Learned estimates of DFT results for real and hypothetical materials (not calculations):

ML-r2SCAN, quasi-harmonic to first order run on Cr1 Er2 O6 (space group C2/c) finished: mean linear thermal expansion at 300 K by r2SCAN = 9.9 10⁻⁶/K